La3Sb5Te12 [No. 160], neutral missing antimony atom, Sb-rich growth conditions by ML-r²SCAN+rVV10 → formation enthalpy 1.0 eV
Ca4HfN4 [No. 2], neutral missing nitrogen atom, N-rich growth conditions by ML-r²SCAN → formation enthalpy 3.2 eV
YIn3O6 [C2/c], neutral Y vacancy, Y-rich by ML-r²SCAN → formation enthalpy 14.3 eV
Al3Co [No. 64], neutral missing aluminum atom, Al-rich growth conditions by ML-r²SCAN → formation enthalpy 1.5 eV